At the ML-GW (G0W0 from r²SCAN) level, K4Zn9Cu6Si3Se20 [Pm] shows a predicted VBM–CBM gap of 1.78 eV. At the ML-hybrid DFT (HSE06) level, C5H9N2O8Sc [C2221, no. 20] shows a predicted VBM–CBM gap of 6.26 eV.